Surrogate-model predictions

gallium arsenide GaAs, Mn_i-V_As complex
functional: ML-HSE06 hybrid DFT
remark: shallow levels aren't counted
transition level above valence band (+1/0): 0.58 eV

cubic diamond (C), Sn_C-Cd_C complex
functional: estimated HSE06 hybrid DFT
remark: shallow levels aren't counted
transition level above valence band (-1/-2): 4.67 eV